Estimated by a model fitted to DFT

Calculations on Pm-3m LuMg(110) on R-3m Ti5Al2C3(0001) with ML-r2SCAN+rVV10 yield a work of separation W_sep of 2.94 J/m^2. With ML-r2SCAN+rVV10, we obtain for a ZrSiSe(001) (P4/nmm)/SrZn2P2(0001) (P-3m1) junction (remark: this method failed a lab check: work of separation) a work of separation W_sep of 0.5 J/m^2.